formula, space group, system, method, result
monoclinic MgAlSi7P2, "P21/m, monoclinic", temperature: 300, ML-DFT (r2SCAN), "average lattice thermal conductivity κ_L at 300 K without isotope scattering (Boltzmann transport equation, r2SCAN) 12.3 W/(m·K)"
tetragonal Ag2HfS3, "P-4c2, tetragonal", temperature: 300, ML-DFT (r2SCAN), "average lattice thermal conductivity κ_L at 300 K without isotope scattering (Boltzmann transport equation, r2SCAN) 0.64 W/(m·K)"
orthorhombic Nb3Ag9S8O4, "Pmmn, orthorhombic", -, ML-r²SCAN+D4, "average lattice thermal conductivity κ_L at 300 K without isotope scattering (Boltzmann transport equation, r2SCAN) 0.60 W/(m·K)"
Cd2In2Se5, P42/mnm, at 300 K, ML-r²SCAN+rVV10, isotopically pure lattice thermal conductivity 1.34 W/(m·K)
monoclinic GaAlSnSe, "Cc, monoclinic", -, ML-r²SCAN+rVV10, "average lattice thermal conductivity κ_L at 300 K without isotope scattering (Boltzmann transport equation, r2SCAN) 7.3 W/(m·K)"
tetragonal ordered Sr0.5Ca0.5F2, "I41/amd, tetragonal", T = 300 K, ML-DFT (r2SCAN), isotopically pure lattice thermal conductivity 5.1 W/(m·K)
monoclinic V4SiO8, "C2/m, monoclinic", -, ML-DFT (r2SCAN), "average lattice thermal conductivity κ_L at 300 K without isotope scattering (Boltzmann transport equation, r2SCAN) 16.8 W/(m·K)"
rhombohedral GeP2Se6, "R3, rhombohedral", T = 300 K, ML-r²SCAN+rVV10, isotopically pure lattice thermal conductivity 2.73 W/(m·K)
monoclinic C7H11ClN2OS, "C2, monoclinic", -, ML-r²SCAN+rVV10, "average lattice thermal conductivity κ_L at 300 K without isotope scattering (Boltzmann transport equation, r2SCAN) 1.31 W/(m·K)"
orthorhombic Rb4SbHgInTe3, "Pma2, orthorhombic", temperature: 300, ML-DFT (r2SCAN), "average lattice thermal conductivity κ_L at 300 K without isotope scattering (Boltzmann transport equation, r2SCAN) 0.40 W/(m·K)"
ScNbCoO6, P-31c, at 300 K, ML-r²SCAN+U, isotopically pure lattice thermal conductivity 5.9 W/(m·K)
Cs3In2As2N, P21, at 300 K, ML-r²SCAN+rVV10, isotopically pure lattice thermal conductivity 0.71 W/(m·K)
rhombohedral ordered Ba0.25Sr0.25Ca0.5Te, "R-3m, rhombohedral", temperature: 300, ML-DFT (r2SCAN), "average lattice thermal conductivity κ_L at 300 K without isotope scattering (Boltzmann transport equation, r2SCAN) 4.5 W/(m·K)"
Na3LiAlTl3GeS7, P-1, at 300 K, ML-DFT (r2SCAN), isotopically pure lattice thermal conductivity 0.38 W/(m·K)
CsAgTe, P4/nmm, -, ML-r²SCAN+rVV10, "average lattice thermal conductivity κ_L at 300 K without isotope scattering (Boltzmann transport equation, r2SCAN) 0.50 W/(m·K)"
monoclinic BaBe3O4, "P2/m, monoclinic", temperature: 300, ML-DFT (r2SCAN), "average lattice thermal conductivity κ_L at 300 K without isotope scattering (Boltzmann transport equation, r2SCAN) 7.1 W/(m·K)"
trigonal Gd2NbSb3O10, "P312, trigonal", T = 300 K, ML-r²SCAN+U, isotopically pure lattice thermal conductivity 2.21 W/(m·K)
orthorhombic Ag2TiO3 (silver metatitanate), "Pmm2, orthorhombic", T = 300 K, ML-r²SCAN+U, isotopically pure lattice thermal conductivity 2.88 W/(m·K)
spinel dilithium molybdate, -, T = 300 K, ML-DFT (r2SCAN), isotopically pure lattice thermal conductivity 2.87 W/(m·K)
orthorhombic ZnSiSe3O11, "Pbcm, orthorhombic", T = 300 K, ML-DFT (r2SCAN), isotopically pure lattice thermal conductivity 1.45 W/(m·K)
monoclinic ordered Al0.6Ga0.4AsO3, "P2/m, monoclinic", T = 300 K, ML-DFT (r2SCAN), isotopically pure lattice thermal conductivity 7.5 W/(m·K)
tetragonal C8H16O4, "I4, tetragonal", T = 300 K, ML-r²SCAN+rVV10, isotopically pure lattice thermal conductivity 2.76 W/(m·K)
rhombohedral ZnBPS, "R3m, rhombohedral", -, ML-DFT (r2SCAN), "average lattice thermal conductivity κ_L at 300 K without isotope scattering (Boltzmann transport equation, r2SCAN) 49 W/(m·K)"
Fe2Ge2O7, Fd-3m, -, ML-DFT (r2SCAN), "average lattice thermal conductivity κ_L at 300 K without isotope scattering (Boltzmann transport equation, r2SCAN) 3.4 W/(m·K)"